Approximate values from a learned model for possibly hypothetical materials.

compound; symmetry; theory; resistivity times mean free path along best axis [×10⁻¹⁶ Ω m²]
RhPtAl4; C2/m, #12; ML-r²SCAN; 13.4